Learned estimates of DFT results for real and hypothetical materials (not calculations):

an ML model of a dielectric-dependent hybrid + SOC run on interface of K0.5Ag0.5NbO3 with Y0.5Bi0.5GaO3, strained to YIn0.5Lu0.5S3 (001) (remark: this method failed a lab check) finished: electron barrier from the first layer into the second = 2.08 eV
an ML model of a dielectric-dependent hybrid + SOC run on interface of CaSnO3 with SrZr0.25Hf0.75O3, strained to SrZrO3 (001) (remark: this method failed a lab check) finished: electron barrier from the first layer into the second = 2.07 eV
an ML model of a dielectric-dependent hybrid + SOC run on interface of LaSc0.75In0.25O3 with Ba0.5Ca0.5Sn0.75Ti0.25O3, strained to LaSc0.75In0.25O3 (001) (remark: this method failed a lab check) finished: electron barrier from the first layer into the second = -2.06 eV
an ML model of a dielectric-dependent hybrid + SOC run on interface of β-Al1.25In0.5Ga0.25O3 with β-AlIn0.5Ga0.5O3, strained to β-AlIn0.25Ga0.75O3 (010) (remark: this method failed a lab check) finished: electron barrier from the first layer into the second = -0.38 eV
an ML model of a dielectric-dependent hybrid + SOC run on β-Al1.25Ga0.75O3/β-Ga2O3 on β-Ga2O3(001) (remark: this method failed a lab check) finished: electron barrier from the first layer into the second = -1.10 eV
an ML model of a dielectric-dependent hybrid + SOC run on interface of LaScO3 with Sr0.5Ca0.5ZrO3, strained to SrTiO3 (001) (remark: this method failed a lab check) finished: electron barrier from the first layer into the second = -0.82 eV
an ML model of a dielectric-dependent hybrid + SOC run on interface of AgTaO3 with YInO3, strained to SrTiO3 (001) (remark: this method failed a lab check) finished: electron barrier from the first layer into the second = 1.21 eV
an ML model of a dielectric-dependent hybrid + SOC run on interface of YLuO3 with KNbO3, strained to NaTaO3 (001) (remark: this method failed a lab check) finished: electron barrier from the first layer into the second = -3.91 eV
an ML model of a dielectric-dependent hybrid + SOC run on interface of BaTi0.5Ge0.5O3 with Ba0.5Sr0.5TiO3, strained to SrHf0.5Ge0.5O3 (001) (remark: this method failed a lab check) finished: electron barrier from the first layer into the second = -0.86 eV
an ML model of a dielectric-dependent hybrid + SOC run on interface of β-Al1.25Ga0.75O3 with β-Al1.5In0.25Ga0.25O3, strained to β-Al1.25Ga0.75O3 (001) (remark: this method failed a lab check) finished: electron barrier from the first layer into the second = -0.34 eV
an ML model of a dielectric-dependent hybrid + SOC run on interface of Ba0.5Ca0.5Hf0.25Sn0.75O3 with SrZrO3, strained to SrHfO3 (001) (remark: this method failed a lab check) finished: electron barrier from the first layer into the second = 1.20 eV
an ML model of a dielectric-dependent hybrid + SOC run on interface of NaNb0.25Sb0.75O3 with Ca0.5Pb0.5ZrO3, strained to BaSnO3 (001) (remark: this method failed a lab check) finished: electron barrier from the first layer into the second = 2.42 eV
an ML model of a dielectric-dependent hybrid + SOC run on interface of YInO3 with SrSn0.25Ti0.75O3, strained to Ca0.5Pb0.5ZrO3 (001) (remark: this method failed a lab check) finished: electron barrier from the first layer into the second = -1.20 eV
an ML model of a dielectric-dependent hybrid + SOC run on interface of β-Al1.5Ga0.5O3 with β-Ga2O3, strained to β-Al0.5In0.25Ga1.25O3 (010) (remark: this method failed a lab check) finished: electron barrier from the first layer into the second = -1.44 eV
an ML model of a dielectric-dependent hybrid + SOC run on interface of Ba0.5Sr0.5TiO3 with Ca0.5Pb0.5Sn0.5Ti0.5O3, strained to NdGaO3 (001) (remark: this method failed a lab check) finished: electron barrier from the first layer into the second = 1.03 eV
an ML model of a dielectric-dependent hybrid + SOC run on NaTa0.25Sb0.75O3/SrSnO3 on KTaO3(001) (remark: this method failed a lab check) finished: electron barrier from the first layer into the second = 0.69 eV
an ML model of a dielectric-dependent hybrid + SOC run on interface of PbTiO3 with LaScO3, strained to BaTiO3 (001) (remark: this method failed a lab check) finished: electron barrier from the first layer into the second = 2.76 eV
an ML model of a dielectric-dependent hybrid + SOC run on PbTiO3/LaLu0.75Y0.25O3 on SrTiO3(001) (remark: this method failed a lab check) finished: electron barrier from the first layer into the second = 3.53 eV
an ML model of a dielectric-dependent hybrid + SOC run on interface of β-Al0.25In0.5Ga1.25O3 with β-Al1.25In0.25Ga0.5O3, strained to β-Al0.25In0.25Ga1.5O3 (010) (remark: this method failed a lab check) finished: electron barrier from the first layer into the second = 1.00 eV
an ML model of a dielectric-dependent hybrid + SOC run on interface of BaZrO3 with SrSnO3, strained to PbZrO3 (001) (remark: this method failed a lab check) finished: electron barrier from the first layer into the second = -1.60 eV
an ML model of a dielectric-dependent hybrid + SOC run on β-Al1.25In0.25Ga0.5O3/β-Al1.5In0.5O3 on β-In0.25Ga1.75O3(−201) (remark: this method failed a lab check) finished: electron barrier from the first layer into the second = 0.29 eV
an ML model of a dielectric-dependent hybrid + SOC run on interface of Ba0.5Pb0.5Ti0.5Ge0.5O3 with Sr0.5Ca0.5Hf0.25Sn0.75O3, strained to PbHf0.25Sn0.75O3 (001) (remark: this method failed a lab check) finished: electron barrier from the first layer into the second = 0.53 eV
an ML model of a dielectric-dependent hybrid + SOC run on interface of PbTiO3 with PbHfO3, strained to Ba0.5Sr0.5Sn0.25Ti0.75O3 (001) (remark: this method failed a lab check) finished: electron barrier from the first layer into the second = 0.51 eV
an ML model of a dielectric-dependent hybrid + SOC run on interface of Y0.5Bi0.5InO3 with KNbO3, strained to Ba0.5Pb0.5TiO3 (001) (remark: this method failed a lab check) finished: electron barrier from the first layer into the second = -2.04 eV